## Bi2H2Mn4O18Si4Sn [P-1]
ML-r²SCAN+U and HSE06 results
static ε_r: 12.6

## C6H6CoN8O4 [C2/c]
ML-r2SCAN results
static ε_r: 4.80

## K3O10Se2V [P2_1]
ML-r2SCAN results
static ε_r: 6.40

## lanthanum(III) phosphate (LaPO4) [P4mm]
ML-r²SCANh results
static ε_r: 10.3

## Ca2Ge3N10Sr3 [Pmc2_1]
ML-r²SCANh results
static ε_r: 12.8

## MgS2Se2SiTl2 [Fmm2]
ML-r2SCAN results
static ε_r: 22.6

## GeSe3Si [P2_1/c]
ML-r2SCAN results
static ε_r: 11.9

## dilithium peroxide (Li2O2) [P-62m]
ML-r²SCAN0 results
static ε_r: 7.5

## Ca2AlRuO6 [P1]
ML-r²SCAN and HSE06 results
static ε_r: 20.7

## NbO(PO4) [P31m]
ML-r2SCAN results
static ε_r: 12.9

## AgO6Sr5 [C2/m]
ML-PBEsol+U results
static ε_r: 22.1

## Mg2O7TiY2 [P-42_1m]
ML-r2SCAN results
static ε_r: 16.2

## MgO2Ti [C2/m]
ML-r²SCAN+U and HSE06 results
static ε_r: 12.6

## BaMgO6Ti2 [R3]
ML-r2SCAN results
static ε_r: 25.8

## Ta2VN12 [P-1]
ML-r²SCAN+U+rVV10 and HSE06 results
static ε_r: 10.9

## AsGeNaO5 [C2/c]
ML-r2SCAN results
static ε_r: 9.7